Q: What does ML-HSE06 give for tetragonal Be2AlPN4 in I-42m?
A: The estimated band gap with spin-orbit coupling is 5.01 eV.

Q: What does ML-HSE06 give for triclinic (Te6H18N2)Cl2 in P-1?
A: The estimated band gap with spin-orbit coupling is 1.48 eV.

Task: estimate the ML-HSE06 result for BaCa(AsO4)(OH) in Pnma.
Answer: estimated band gap with spin-orbit coupling 5.90 eV

Q: What does ML-r2SCAN give for orthorhombic Sr2Mg8TiIrRh4 in Pmm2?
A: The estimated band gap with spin-orbit coupling is 0.00 eV.

Task: estimate the ML-HSE06 result for orthorhombic RbKAu2S2 in Amm2.
Answer: estimated band gap with spin-orbit coupling 2.82 eV

Task: estimate the ML-HSE06 result for tetragonal UO3 (uranic oxide) in P4_2nm.
Answer: estimated band gap with spin-orbit coupling 3.07 eV

Task: estimate the ML-PBEsol result for orthorhombic Sr2Lu2O5 in Cmcm.
Answer: estimated band gap with spin-orbit coupling 2.83 eV

Task: estimate the ML-HSE06 result for triclinic Ba(NH3)2Te2 in P-1.
Answer: estimated band gap with spin-orbit coupling 1.79 eV

Q: What does ML-r²SCAN+rVV10 give for Ba2Ag3AuSn4 in P-4m2?
A: The estimated band gap with spin-orbit coupling is 0.00 eV.

Task: estimate the ML-HSE06 result for tetragonal MgV2Ga2O8 in P-4m2.
Answer: estimated band gap with spin-orbit coupling 3.41 eV

Task: estimate the ML-r2SCAN result for rhombohedral FeRu2RhAl2 in R3m.
Answer: estimated band gap with spin-orbit coupling 0.00 eV

Task: estimate the ML-HSE06 result for Cs2Mg3H8 in C2/m.
Answer: estimated band gap with spin-orbit coupling 3.98 eV

Q: What does ML-r2SCAN give for monoclinic Pt3GeMg in C2/m?
A: The estimated band gap with spin-orbit coupling is 0.00 eV.

Q: What does ML-r²SCAN+U give for monoclinic CaCu(WO3)2 in C2/c?
A: The estimated band gap with spin-orbit coupling is 1.06 eV.

Q: What does ML-HSE06 give for monoclinic CsNaV2O6 in C2/c?
A: The estimated band gap with spin-orbit coupling is 4.71 eV.

Q: What does ML-r2SCAN give for monoclinic Ba4WN4Cl2 in P2_1/m?
A: The estimated band gap with spin-orbit coupling is 2.48 eV.